A fitted model's guesses for possibly hypothetical materials (not first-principles results):

With ML-r2SCAN meta-GGA, we obtain for Ba2Bi6O11 (P1, no. 1) a largest longitudinal e of 1.14 C/m².

Calculations on Zn3Zr2O7 (P21, no. 4) with ML-r2SCAN meta-GGA yield a largest longitudinal e of 1.35 C/m².

With ML-PBEsol+U, we obtain for CaCoCrO6 (P312) a largest longitudinal e of 0.34 C/m².

Calculations on ScLaVO4 (I4mm) with ML-r2SCAN+U and HSE06 yield a largest longitudinal e of 0.87 C/m².

With ML-r2SCAN+rVV10 and r2SCAN, we obtain for Ca4N2Te (I-42d, no. 122) a largest longitudinal e of 0.57 C/m².

Calculations on Sr2BeHfS5 (Cmc21, no. 36) with ML-r2SCAN meta-GGA yield a largest longitudinal e of 0.48 C/m².

Calculations on Mg2ZnP2 (P3m1) with ML-r2SCAN meta-GGA yield a largest longitudinal e of 1.72 C/m².

Calculations on Ca3Ti2O7 (Cmc21, no. 36) with ML-r2SCAN meta-GGA yield a largest longitudinal e of 3.81 C/m².

Calculations on K3AlGeO5 (Pna21, no. 33) with ML-r2SCAN meta-GGA yield a largest longitudinal e of 0.48 C/m².

Calculations on SnCoW2O8 (P1, no. 1) with ML-r2SCAN+U and HSE06 yield a largest longitudinal e of 1.12 C/m².

With ML-r2SCAN meta-GGA, we obtain for B4AsP3 (I-42m, no. 121) a largest longitudinal e of 0.25 C/m².

Calculations on Ta4Pt5Sn4Ge (I-4) with ML-r2SCAN meta-GGA yield a largest longitudinal e of 0.19 C/m².

Calculations on NaO3 (Imm2, no. 44) with ML-r2SCAN and HSE06 yield a largest longitudinal e of 0.24 C/m².

Calculations on ScO2 (P63mc, no. 186) with ML-r2SCAN+U+rVV10 and r2SCAN+U yield a largest longitudinal e of 0.71 C/m².

Calculations on Li4Ta3PaO12 (R3) with ML-r2SCAN meta-GGA yield a largest longitudinal e of 3.27 C/m².

With ML-r2SCAN meta-GGA, we obtain for Al2GeO4 (Ama2, no. 40) a largest longitudinal e of 0.84 C/m².